Machine-learning estimates, not calculations

| Crystal | Functional | Remark | Work of separation [J m⁻²] |
|---|---|---|---|
| Mo(110)/orthorhombic perovskite-type SrSnO3(001) stack | estimated r²SCAN+rVV10 | this method failed a lab check: a work of adhesion's change between two substrates | 3.36 |
| C2/m Sr2Ru3O10(10-1) on Pa-3 CuS2(100) | estimated r²SCAN+rVV10 | - | 1.07 |
| BaPd(111) (Cmcm) covered by CoSi2(111) (Fm-3m) | estimated r²SCAN+rVV10 | - | 2.03 |
| CoGa(110) (Pm-3m) covered by PtCoO2(01-12) (R-3m) | estimated r²SCAN+rVV10 | - | 2.38 |
| Im-3m Nb(110) on Cmcm Al2TiO5(010) | estimated r²SCAN+rVV10 | this method failed a lab check: work of separation | 2 |
| TiO(001) (C2/m) covered by Nb(110) (Im-3m) | estimated r²SCAN+rVV10 | - | 2.82 |
| RbLuSe2(0001) (R-3m) covered by Cs2O(0001) (R-3m) | estimated r²SCAN+rVV10 | - | 0.15 |
| R-3m Sb(0001) on Pnma PdGe(011) | estimated r²SCAN+rVV10 | - | 0.78 |